Surrogate-model predictions

baddeleyite (ZrO2), Ca on Zr's site next to Si on O's site
functional: ML-HSE06
binding energy (positive if they attract) (between neutral defects): 4.86 eV